Machine-learning estimates, not calculations

rutile SnO₂ [#136], pair made of lanthanum at the tin position and the hydrogen interstitial (La_{Sn}–Hᵢ)
functional: ML-predicted HSE
binding energy (energy released on pairing) for La_{Sn}[0] + Hᵢ[+] → (La_{Sn}–Hᵢ)[+]: 0.53 eV

HfSiO₄ [#141], pair made of lanthanum at the silicon position and nitrogen at the oxygen position (La_{Si}–N_{O})
functional: ML-HSE
binding energy (energy released on pairing) for La_{Si}[+] + N_{O}[2+] → (La_{Si}–N_{O})[3+]: 3.46 eV

bixbyite In2O3 [Ia-3], Ba on In's site next to N on O's site
functional: estimated HSE
binding energy (energy released on pairing) for Ba_{In}[−] + N_{O}[+] → (Ba_{In}–N_{O})[0]: 0.73 eV

monoclinic HfO₂, pair made of manganese at the hafnium position and a hafnium monovacancy (Mn_{Hf}–V_{Hf})
functional: ML-estimated HSE
binding energy (energy released on pairing) for Mn_{Hf}[−] + V_{Hf}[2−] → (Mn_{Hf}–V_{Hf})[3−]: 0.69 eV

α-quartz SiO2 [P3221], Ca on Si's site next to Sn on Si's site
functional: estimated HSE
binding energy (energy released on pairing) for Fermi level in the middle of the gap: 0.02 eV

GaP, pair made of calcium at the gallium position and the chromium interstitial (Ca_{Ga}–Crᵢ)
functional: ML-estimated HSE
binding energy (energy released on pairing) for neutral pair from neutral constituents: 2.07 eV

CaF₂ [#225], pair made of manganese at the calcium position and oxygen at the fluorine position (Mn_{Ca}–O_{F})
functional: estimated HSE
binding energy (energy released on pairing) for Mn_{Ca}[2+] + O_{F}[+] → (Mn_{Ca}–O_{F})[3+]: -0.42 eV

zinc-blende InP [F-43m], vacancy of In next to interstitial Cr
functional: ML-HSE
binding energy (energy released on pairing) for V_{In}[2−] + Crᵢ[+] → (V_{In}–Crᵢ)[−]: 2.5 eV

C [Fd-3m], As on C's site next to interstitial Cr
functional: ML-estimated HSE
binding energy (energy released on pairing) for As_{C}[0] + Crᵢ[−] → (As_{C}–Crᵢ)[−]: 3.19 eV

zircon (ZrSiO₄), pair made of the fluorine interstitial and the sodium interstitial (Fᵢ–Naᵢ)
functional: surrogate HSE
binding energy (energy released on pairing) for Fᵢ[−] + Naᵢ[+] → (Fᵢ–Naᵢ)[0]: 0.79 eV

monoclinic ZrO₂ [#14], pair made of antimony at the zirconium position and strontium at the zirconium position (Sb_{Zr}–Sr_{Zr})
functional: ML-estimated HSE
binding energy (energy released on pairing) for Sb_{Zr}[+] + Sr_{Zr}[0] + h⁺ → (Sb_{Zr}–Sr_{Zr})[2+]: 0.61 eV

zinc-blende SiGe [#216], pair made of boron at the germanium position and copper at the silicon position (B_{Ge}–Cu_{Si}), alloy in an ordered configuration
functional: ML-HSE
binding energy (energy released on pairing) for B_{Ge}[−] + Cu_{Si}[2−] → (B_{Ge}–Cu_{Si})[3−]: -0.62 eV

sinoite (Si₂N₂O), pair made of sulfur at the nitrogen position and the chromium interstitial (S_{N}–Crᵢ)
functional: estimated HSE
binding energy (energy released on pairing) for S_{N}[−] + Crᵢ[0] → (S_{N}–Crᵢ)[−]: 0.85 eV

cubic Y₂O₃ [#206], pair made of calcium at the yttrium position and copper at the yttrium position (Ca_{Y}–Cu_{Y})
functional: surrogate HSE
binding energy (energy released on pairing) for Ca_{Y}[−] + Cu_{Y}[+] → (Ca_{Y}–Cu_{Y})[0]: 0.88 eV

ZnO, pair made of aluminum at the zinc position and lanthanum at the zinc position (Al_{Zn}–La_{Zn})
functional: surrogate HSE
binding energy (energy released on pairing) for Al_{Zn}[+] + La_{Zn}[+] → (Al_{Zn}–La_{Zn})[2+]: -0.38 eV

AlN, pair made of magnesium at the aluminum position and tellurium at the nitrogen position (Mg_{Al}–Te_{N})
functional: ML-estimated HSE
binding energy (energy released on pairing) for Mg_{Al}[0] + Te_{N}[+] → (Mg_{Al}–Te_{N})[+]: 1.63 eV

tungstenite (WS₂) [#194], pair made of molybdenum at the tungsten position and molybdenum at the tungsten position (Mo_{W}–Mo_{W})
functional: ML-HSE
binding energy (energy released on pairing) for neutral pair from neutral constituents: -0.17 eV

CuAu-I ordered InGaAs2 [P-4m2], Be on Ga's site next to interstitial O, an ordered alloy
functional: ML-predicted HSE
binding energy (energy released on pairing) for neutral pair from neutral constituents: 0.38 eV

GaN, pair made of lithium at the gallium position and the chlorine interstitial (Li_{Ga}–Clᵢ)
functional: ML-predicted HSE
binding energy (energy released on pairing) for neutral pair from neutral constituents: 3.98 eV

4H-SiC [P63mc], O on Si's site next to Pt on C's site
functional: surrogate HSE
binding energy (energy released on pairing) for neutral pair from neutral constituents: 3.03 eV

β-Ga₂O₃, pair made of magnesium at the gallium position and manganese at the gallium position (Mg_{Ga}–Mn_{Ga})
functional: ML-predicted HSE
binding energy (energy released on pairing) for Mg_{Ga}[0] + Mn_{Ga}[2+] → (Mg_{Ga}–Mn_{Ga})[2+]: 0.32 eV

beta-Si₃N₄ [#176], pair made of the potassium interstitial and the potassium interstitial (Kᵢ–Kᵢ)
functional: ML-HSE
binding energy (energy released on pairing) for Kᵢ[+] + Kᵢ[+] → (Kᵢ–Kᵢ)[2+]: -0.43 eV

ZnGaInO₄ [#10], pair made of cadmium at the indium position and tin at the indium position (Cd_{In}–Sn_{In}), alloy in an ordered configuration
functional: ML-estimated HSE
binding energy (energy released on pairing) for Cd_{In}[0] + Sn_{In}[+] → (Cd_{In}–Sn_{In})[+]: 0.06 eV

alpha-quartz GeO2 [P3121], Li on Ge's site next to a vacancy of O
functional: ML-estimated HSE
binding energy (energy released on pairing) for Li_{Ge}[0] + V_{O}[2+] → (Li_{Ge}–V_{O})[2+]: 2.11 eV

tetragonal TiSrO₃, pair made of arsenic at the oxygen position and zirconium at the strontium position (As_{O}–Zr_{Sr})
functional: ML-HSE
binding energy (energy released on pairing) for neutral pair from neutral constituents: 1.86 eV

zinc-blende GaSb [F-43m], Ta on Ga's site next to a vacancy of Sb
functional: ML-predicted HSE
binding energy (energy released on pairing) for Ta_{Ga}[0] + V_{Sb}[−] → (Ta_{Ga}–V_{Sb})[−]: 0.62 eV

hexagonal La₂O₃, pair made of nitrogen at the oxygen position and nickel at the lanthanum position (N_{O}–Ni_{La})
functional: surrogate HSE
binding energy (energy released on pairing) for N_{O}[3+] + Ni_{La}[−] → (N_{O}–Ni_{La})[2+]: 1.97 eV

tetragonal SnO, pair made of scandium at the tin position and yttrium at the tin position (Sc_{Sn}–Y_{Sn})
functional: ML-estimated HSE
binding energy (energy released on pairing) for Sc_{Sn}[+] + Y_{Sn}[+] → (Sc_{Sn}–Y_{Sn})[2+]: -0.13 eV

wurtzite BeO [P63mc], N on O's site next to Si on Be's site
functional: surrogate HSE
binding energy (energy released on pairing) for N_{O}[−] + Si_{Be}[0] → (N_{O}–Si_{Be})[−]: 0.94 eV

cubic Sc2O3 [Ia-3], Be on Sc's site next to Cl on O's site
functional: ML-HSE
binding energy (energy released on pairing) for Be_{Sc}[+] + Cl_{O}[2+] → (Be_{Sc}–Cl_{O})[3+]: 1.79 eV

ZrHfO₄ [#7], pair made of lanthanum at the hafnium position and a hafnium monovacancy (La_{Hf}–V_{Hf}), alloy in an ordered configuration
functional: ML-estimated HSE
binding energy (energy released on pairing) for La_{Hf}[+] + V_{Hf}[0] → (La_{Hf}–V_{Hf})[+]: 1.4 eV

Si, pair made of the chlorine interstitial and the chromium interstitial (Clᵢ–Crᵢ)
functional: ML-HSE
binding energy (energy released on pairing) for Clᵢ[0] + Crᵢ[+] → (Clᵢ–Crᵢ)[+]: 0.93 eV